These calculated values have been blurred a little, so none is exact

Within approximate HSE06, Hf substituting for Al in the first coordination shell of a single O vacancy in rhombohedral LaAlO3 in R-3c is found to have a transition level above valence band (+2/+1) of 3.51 eV. S on the O sublattice and Mg substituting for Si side by side in low quartz (SiO2) was studied in approximate HSE06, where its transition level above valence band (0/-1) equals 4 eV. A complex of aluminum in place of one gallium atom and a manganese atom occupying a gallium site in wurtzite GaN was studied in approximate HSE06, where its 0/-1 thermodynamic level (from VBM) equals 1.94 eV. Within approximate HSE06, the first-neighbour pair formed by La substituting for Zr and a single F interstitial in monoclinic ZrO2 (remark: La_Zr–F_i(+1) can rearrange into a lower defect; the host may rearrange around La_Zr–F_i(+1); a lower state of La_Zr–F_i(+1) may be missing; the host may rearrange around La_Zr–F_i(0)) is found to have a +1/0 level, VBM-referenced of 0.41 eV. Ge on the Si sublattice directly beside one Zn atom in place of a host Si atom in c-Si was studied in approximate HSE06, where its thermodynamic charge transition level (-1/-2) from the valence band equals 0.86 eV. Within approximate HSE06, Mg substituting for Hf next to Sr at a Hf site in monoclinic HfO2 (remark: the host may rearrange around Mg_Hf–Sr_Hf(+1); a lower state of Mg_Hf–Sr_Hf(+1) may be missing; the host may rearrange around Mg_Hf–Sr_Hf(0)) is found to have a transition level above valence band (+1/0) of 0.95 eV. The Ga_Al-S_N pair in wurtzite AlN was studied in approximate HSE06, where its +1/0 level, VBM-referenced equals 5.27 eV. Within approximate HSE06, N at a site normally held by O directly beside one Hf atom in place of a host Al atom in α-Al2O3 in R-3c is found to have an energy of the 0/-1 transition above the valence band top of 7.91 eV. The 1NN complex of Si occupying one Ga site with the Ga vacancy in CuAu-I ordered InGaAs2 (an ordered alloy) was studied in approximate HSE06 (remark: Si_Ga–v_Ga(-2) can rearrange into a lower defect; Si_Ga–v_Ga can rearrange into a lower defect), where its ε(-1/-2) above the valence band maximum equals -0.15 eV. Within approximate HSE06, a complex of one Y atom in place of a host Ti atom and Y on the Ti sublattice at nearest-neighbour separation in anatase TiO2 in I41/amd (remark: the host may rearrange around Y_Ti–Y_Ti(+1)) is found to have a ε(+1/0) referenced to the valence band edge of 0.63 eV. A silicon atom occupying a carbon site beside phosphorus replacing a carbon atom in 4H-SiC was studied in approximate HSE06, where its ε(+2/+1) referenced to the valence band edge equals -0.62 eV. A complex of boron at a nitrogen site and boron replacing a nitrogen atom in hexagonal BN was studied in approximate HSE06, where its transition level above valence band (0/-1) equals 3.77 eV.